These calculated values have been blurred a little, so none is exact

| compound | case | method | remark | migration energy in the (0 0 1) plane [eV] |
|---|---|---|---|---|
| rutile GeO₂ | hafnium interstitial migration, doubly positive | approximate HSE | At the lowest form or the saddle a carrier is only weakly bound, and spreads over much of the supercell | 3.44 |